Estimates, from a fitted model

The standard ML-estimated melting point T_m of Na6Sc2As2Se9 is 940 K.

Here we consider K5Sn4Cl15, which has an ML-estimated melting point T_m of 726 kelvin.